1. Fm-3m Pt(100) contact to P-4m2 AlInAs2(100) [zincblende (110)]: ML-r2SCAN+rVV10 with HSE06 band edges (remark: this method failed a lab check) electron barrier 0.57 eV
2. amorphous aluminum magnesium oxide (Mg/(Al+Mg) = 0.26): ML-r2SCAN+rVV10 (remark: a learned potential made the glass) Young's modulus 143 GPa
3. amorphous As64Ta28Y8 oxynitride with 18% N: ML-r2SCAN (remark: a learned potential made the glass) formation energy -2.06 eV/atom
4. Pt(001)/B2O3(01−11): ML-r2SCAN+rVV10 with HSE06 band edges electron barrier 4.12 eV
5. stannic oxide [P4_2/mnm], nickel dopant on a tin site: ML-r2SCAN with HSE06 band edges (remark: further charges may be stable) transition level above valence band (0/-1) 1.83 eV
6. B1 Fe1 Ni1 [Fmmm], (031) slab: ML-r2SCAN work function 4.90 eV
7. P6_3/mmc Ti2GaN(0001)/Fm-3m Na2Te(110) interface, lattice match 2: ML-r2SCAN+rVV10 (remark: this method failed a lab check) work of separation 1.36 J/m²
8. amorphous silicon yttrium lanthanum oxide (Y/(Si+Y+La) = 0.42, La/(Si+Y+La) = 0.05): an ML model of a learned potential density 3.81 g/cm³